Sr2RhTeO6 in C2/m; ML-DFT (r2SCAN); heat of formation -1.95 eV per atom
amorphous Ge13Se83Ag1Al3; ML-DFT (r2SCAN) (remark: a learned potential made the glass); DC dielectric constant 8.9